Machine-learning estimates, not calculations

Task: estimate the ML-HSE result for P at the Si position next to Zn at the Si position in α-quartz SiO₂ (remark: shallow levels aren't counted).
Answer: transition level ε(-/3-) measured from the VBM 7.52 eV